formula  method  remark  E-modulus [GPa]
Lu2O3/TiO2-doped HfO2 glass (11.7 mol% Lu2O3 and 5.6 mol% TiO2)  ML-r²SCAN+rVV10  a learned potential made the glass  141
amorphous Si80Fe11B9 oxide  ML-r²SCAN+rVV10  a learned potential made the glass  60
Te48Se31Ge21 glass  ML-r²SCAN+rVV10  a learned potential made the glass  17.1
amorphous Zn66Ge26Ga8 oxide  ML-r²SCAN+rVV10  a learned potential made the glass  85
amorphous Si62Se25S13  ML-r²SCAN+rVV10  a learned potential made the glass  47.8
N0.62H0.3C0.08 glass (ρ = 2.323 g/cm³)  ML-r²SCAN+rVV10  a learned potential made the glass  171
Al2O3-La2O3-HfO2 glass (23.4 mol% La2O3 and 19.8 mol% HfO2, balance Al2O3)  ML-r²SCAN+rVV10  a learned potential made the glass  115
SiO2-CaO-B2O3 glass (36.9 mol% CaO and 2.6 mol% B2O3, balance SiO2)  ML-r²SCAN+rVV10  a learned potential made the glass  66
Te73Nb27 glass  ML-r²SCAN+rVV10  a learned potential made the glass  27.3
Y2O3-TiO2 glass (33.3 mol% TiO2, balance Y2O3)  ML-r²SCAN+rVV10  a learned potential made the glass  116
Te39As36S25 glass  ML-r²SCAN+rVV10  a learned potential made the glass  17.8
amorphous Si50Al29Mg15Zr6 oxide  ML-r²SCAN+rVV10  a learned potential made the glass  92